Calculated results with some random noise added

approximate DFT-r2SCAN predicts that oxygen-vacancy-assisted migration of oxygen-site fluorine in HfSiO₄ (space group I4₁/amd, tetragonal) (zircon-type, +1 charge state) has a migration barrier (in all three dimensions) of 4.83 eV.
approximate DFT-HSE06 predicts that Ca migration by the interstitial mechanism in BAs (space group F-43m) (zinc-blende, charge +2) has a migration barrier (in all three dimensions) of 2.54 eV.